Ag3Be2(PO4)F4 (space group R3, No. 146) was studied in ML-r²SCAN, where its shear modulus of elasticity equals 17.4 GPa.

glassy 42.4TiO2·21.2Ga2O3·36.4SiO2 was studied in ML-r²SCAN+rVV10 (remark: a learned potential made the glass), where its energy of formation ΔEf equals -2.75 eV/atom.

Si/Ge1−xSnx (x = 0.0625), coherently strained to (001)-oriented Si was studied in ML-HSE06 + spin-orbit coupling (remark: this method failed a lab check), where its valence band lineup (first layer measured from the second layer) equals -1.20 eV.

Cu2Au3In (space group Cmmm, No. 65) was studied in ML-r²SCAN, where its predicted band-gap energy equals 0.00 eV.

Within ML-r²SCAN+rVV10 with HSE06 band edges, the TaB2(0001) [P6/mmm]/HfO2(011) [Pbca] interface, coincidence cell 4 (remark: this method failed a lab check) is found to have a φBn of 1.58 eV.

Within an ML model of a learned potential, glassy Ga8Ge35Sb18Te39 is found to have a mass density (ρ) of 5.47 g/cm³.

Ag6Cd3Sb4Se9S3 (space group R3, No. 146) was studied in ML-r²SCAN, where its ε∞ (r2SCAN) equals 9.0.

Within ML-r²SCAN+U, the (100) surface of ZrMo2O8 (space group C2/c) is found to have an ionization energy of 8.77 eV.

the Hf2TiC3 (110) surface (space group Immm, No. 71) was studied in ML-r²SCAN, where its workfunction equals 4.24 eV.

HfNiH (space group C2/m) was studied in ML-r²SCAN, quasi-harmonic to first order, where its average linear CTE at 300 K (r2SCAN) equals 8.9 ppm/K.

NaBa2ReH6 (space group Fm-3m) was studied in ML-r²SCAN, where its heat of formation equals -0.45 eV/atom.

the NiLaSi (110) surface (space group F-43m, No. 216) was studied in ML-BEEF-vdW, on RPBE's structures, where its E_ads(C) from BEEF-vdW equals 2.03 eV.